Task: estimate the ML-DFT-r2SCAN result for Pt9CrTa2 [#123].
Answer: G-modulus 110 GPa